Within ML-r²SCAN, Mg2 O4 Te1(201) in #65 is found to have a scalar surface stress ½ Tr f (positive if tensile) of 1.1 N/m.

Within ML-r²SCAN, Cu1 Gd1 P1(10$\bar{1}$0) in #194 is found to have a scalar surface stress ½ Tr f (positive if tensile) of 0.3 N/m.

The (001) surface of Nb2Ni7 in Fmmm was studied in ML-r²SCAN, where its scalar surface stress ½ Tr f (positive if tensile) equals 2.2 N/m.

Within ML-r2SCAN+rVV10, Be1 Se1(10$\bar{1}$0) in #186 is found to have a scalar surface stress ½ Tr f (positive if tensile) of 0.1 N/m.

The (001) surface of Sr2ZrO4 in I4/mmm was studied in ML-r²SCAN, where its scalar surface stress ½ Tr f (positive if tensile) equals 1.2 N/m.

Gd1 Os2(311) in #227 was studied in ML-r²SCAN, where its scalar surface stress ½ Tr f (positive if tensile) equals 2.7 N/m.

Within ML-r²SCAN, Cu1 O4 Pd2(110) in #227 is found to have a scalar surface stress ½ Tr f (positive if tensile) of 0.5 N/m.

Within ML-r²SCAN, Li12 Mn8 Pr15 Si20(110) in #71 is found to have a scalar surface stress ½ Tr f (positive if tensile) of 0.7 N/m.

K3 Nb1 O4(011) in #62 was studied in ML-r2SCAN+rVV10, where its scalar surface stress ½ Tr f (positive if tensile) equals 0.1 N/m.

Within ML-r²SCAN, the (221) surface of HfTi12Sn3O32 in C2 is found to have a scalar surface stress ½ Tr f (positive if tensile) of 1.6 N/m.

Within ML-r²SCAN, C1 Cr3 Ga1(211) in #221 is found to have a scalar surface stress ½ Tr f (positive if tensile) of 1.1 N/m.

Within ML-r²SCAN, Pd2 Pt1 V3(110) in #123 is found to have a scalar surface stress ½ Tr f (positive if tensile) of 1.2 N/m.

Within ML-r²SCAN, Co2 Zn1(010) in #63 is found to have a scalar surface stress ½ Tr f (positive if tensile) of 2.3 N/m.

Within ML-r²SCAN, La1 O3 Sm1(100) in #71 is found to have a scalar surface stress ½ Tr f (positive if tensile) of 0.4 N/m.

The (0001) surface of Se6Pd2Au in P-31m was studied in ML-r²SCAN, where its scalar surface stress ½ Tr f (positive if tensile) equals 0.7 N/m.

In1 Si2 Y2(121) in #71 was studied in ML-r²SCAN, where its scalar surface stress ½ Tr f (positive if tensile) equals 1.3 N/m.

Cd1 Cr1 O4(011) in #14 was studied in ML-r²SCAN, where its scalar surface stress ½ Tr f (positive if tensile) equals 0.6 N/m.

Ag2 Ba1 Sb2 Sr1(0001) in #164 was studied in ML-r2SCAN+rVV10, where its scalar surface stress ½ Tr f (positive if tensile) equals -0.1 N/m.

Ga1 Nb1(0001) in #187 was studied in ML-r²SCAN, where its scalar surface stress ½ Tr f (positive if tensile) equals 2.8 N/m.

In6 Li1 Sr1(001) in #51 was studied in ML-r²SCAN, where its scalar surface stress ½ Tr f (positive if tensile) equals 0.7 N/m.

Within ML-r²SCAN, the (100) surface of Zn2Ge3O8 in P4332 is found to have a scalar surface stress ½ Tr f (positive if tensile) of -0.5 N/m.

Ba2 O6 Pr1 Ta1(111) in #14 was studied in ML-r²SCAN, where its scalar surface stress ½ Tr f (positive if tensile) equals 0.7 N/m.

Au1 N1 Ti3(111) in #221 was studied in ML-r²SCAN, where its scalar surface stress ½ Tr f (positive if tensile) equals 1.2 N/m.

Within ML-r2SCAN+rVV10, the (104) surface of BaMnAsF in P4/nmm is found to have a scalar surface stress ½ Tr f (positive if tensile) of 0.4 N/m.

Within ML-r2SCAN+rVV10, As4 Sr5(010) in #64 is found to have a scalar surface stress ½ Tr f (positive if tensile) of 0.0 N/m.

Within ML-r²SCAN, Ce1 Mg2 Ni2(100) in #129 is found to have a scalar surface stress ½ Tr f (positive if tensile) of 0.7 N/m.

Within ML-r²SCAN, Co1 Ga1 Ti1(10$\bar{1}$0) in #189 is found to have a scalar surface stress ½ Tr f (positive if tensile) of 1.4 N/m.

Within ML-r²SCAN, Rh2 Sc1(210) in #62 is found to have a scalar surface stress ½ Tr f (positive if tensile) of 2.1 N/m.

Al1 As1 Cd1 S1(11$\bar{2}$0) in #160 was studied in ML-r2SCAN+rVV10, where its scalar surface stress ½ Tr f (positive if tensile) equals 0.4 N/m.

The (20-1) surface of Ba2Sb2O2Se3 in C2/m was studied in ML-r2SCAN+rVV10, where its scalar surface stress ½ Tr f (positive if tensile) equals 0.0 N/m.

Ba1 Mo1 O6 Ta2(11$\bar{2}$0) in #189 was studied in ML-r²SCAN, where its scalar surface stress ½ Tr f (positive if tensile) equals 0.6 N/m.

Within ML-r2SCAN+rVV10, the (001) surface of Ag2BaO2F4 in C2/m is found to have a scalar surface stress ½ Tr f (positive if tensile) of 0.1 N/m.